a-Ge20Te71Sb9 by ML-r2SCAN+rVV10 (remark: a learned potential made the glass) => density 5.55 g/cm³